{"formula": "MnZnSeS", "sg": "No. 160", "xc": "ML-HSE06", "electronic permittivity": 5.52}